Values estimated by a neural network for known or invented materials:

We ran ML-r2SCAN on the Hf3Si2/BAs(001) interface and found that its interfacial energy is 0.96 J/m².
When the Lu5Si3/Si(111) interface, with segregated Mg is calculated with ML-r2SCAN, the interfacial energy is 0.66 J/m².
We ran ML-r2SCAN on MoSi2 on AlN(0001) and found that its interfacial energy is 2.83 J/m².
We ran ML-r2SCAN on the CoSi2/H-terminated diamond(111) interface and found that its interfacial energy is 0.87 J/m².
When ScNi on GaSb(110) is calculated with ML-r2SCAN, the interfacial energy is -0.25 J/m².
When the HfH2/Ge(111) interface is calculated with ML-r2SCAN, the interfacial energy is 0.87 J/m².
We ran ML-r2SCAN on Zr3Cu4Si2 on SiGe(110) and found that its interfacial energy is 0.61 J/m².
When the TaIr/InGaP2(110) interface is calculated with ML-r2SCAN, the interfacial energy is 0.93 J/m².
When LaZn4 on 3C-SiC(001) is calculated with ML-r2SCAN, the interfacial energy is 1.81 J/m².
When the HfSn/InAlAs2(001) interface is calculated with ML-r2SCAN, the interfacial energy is 0.26 J/m².
When the PdCoO2/AlGaAs2(110) interface is calculated with ML-r2SCAN, the interfacial energy is -2.90 J/m².
We ran ML-r2SCAN on the Ti5Ge3/diamond(100) interface and found that its interfacial energy is 3.43 J/m².
We ran ML-r2SCAN on the RuO2/β-Ga2O3(001) interface and found that its interfacial energy is 1.56 J/m².
When the Ta3B4/AlN(0001) interface is calculated with ML-r2SCAN, the interfacial energy is 2.70 J/m².
When the Y2C/N-terminated diamond(110) interface is calculated with ML-r2SCAN, the interfacial energy is 3.97 J/m².
We ran ML-r2SCAN on the TiAl/Si(110) interface, with segregated Ge and found that its interfacial energy is 0.36 J/m².